Machine-learning estimates, not calculations

We ran estimated HSE06 on Ba on Hf's site next to a vacancy of Hf in monoclinic HfO2 [P21/c] (remark: shallow levels aren't counted) and found that its position of the 0/-2 level above the VBM is 1.79 eV.